crystal & space group & case & method & remark & result \\
\hline
triclinic Ga3InO6 & P-1 & indium self-interstitial, in the growth that favours it most & ML-r2SCAN with HSE06 band edges & further charges may be stable & defect formation energy at mid-gap 0.98 eV \\
monoclinic Mg4HfS6 & C2/m & oxygen interstitial & an ML model of the study of a defect (r2SCAN, against HSE06's band edges) & further charges may be stable & E_form (mid-gap Fermi level, growth conditions favoring the defect) 1.96 eV \\
SrSe & Fm-3m & interstitial H, in the growth that favours it most & ML-r2SCAN+rVV10 with HSE06 band edges & further charges may be stable & defect formation energy at mid-gap 2.09 eV \\
tetragonal NbO(PO4) & P41212 & silicon atom occupying a phosphorus lattice site, in the growth that favours it most & ML-r2SCAN with HSE06 band edges & further charges may be stable & defect formation energy at mid-gap 0.95 eV \\